Estimates, from a fitted model

compound | ML-estimated highest phonon frequency [cm⁻¹]
Zr5.95Cr0.85Se2.1O0.1 | 283
CdSn2Se4 | 205
CsBeH3 [#14] | 1800
Cs3As(OH)6 | 2410
VLi(AsSe3)2 | 380
AgTe2I | 161
KVBr4O | 795
TaZnAs [#129] | 271
Rb3AsS3 | 372
RbMnO2 | 677
Eu2InAg2 | 141
Cs2MgGeS4 | 458
LiAuN2 | 1203
PrFe3B4O12 | 1298